Machine-learning estimates, not calculations

SnSe(100) (Pnma)/monoclinic ZnSiO3(100) interface; ML-predicted r2SCAN+rVV10; separation work: 0.82 J m⁻²
B2 ThTe(110)/tetragonal CuGaS2(101) interface; ML-predicted r2SCAN+rVV10 (remark: this method failed a lab check: work of separation); separation work: 1.52 J m⁻²
hexagonal AuSn(10-10)/full-Heusler Co2FeAl(111) interface; ML-predicted r2SCAN+rVV10; separation work: 2.94 J m⁻²
I41/amd MoB(001) on Pa-3 PdSb2(100); ML-predicted r2SCAN+rVV10; separation work: 1.73 J m⁻²
tetragonal YB4(001)/monoclinic HfZrO4(001) [ferroelectric hafnia (100)] interface; ML-predicted r2SCAN+rVV10 (remark: this method failed a lab check: work of separation); separation work: 2.32 J m⁻²
C2/m CuAl(001) on Cmcm NiB(010); ML-predicted r2SCAN+rVV10; separation work: 3.65 J m⁻²
α-CaF2(110)/tetragonal Si3Ge(110) [diamond structure (100)] interface; ML-predicted r2SCAN+rVV10; separation work: 0.62 J m⁻²
Fd-3m LaRh2(100) on Pnma Ni3B(011); ML-predicted r2SCAN+rVV10; separation work: 3.55 J m⁻²
Fm-3m Co2FeGa(100) on P4/mmm FePt(100); ML-predicted r2SCAN+rVV10; separation work: 5.87 J m⁻²
I41md NbP(001) on Fm-3m KF(100); ML-predicted r2SCAN+rVV10 (remark: this method failed a lab check: work of separation); separation work: 0.45 J m⁻²
cubic AcH2(111)/orthorhombic Cu2SnTe3(101) interface; ML-predicted r2SCAN+rVV10; separation work: 1.43 J m⁻²
B2 NdCd(100)/hexagonal Hf(0001) interface; ML-predicted r2SCAN+rVV10; separation work: 2.71 J m⁻²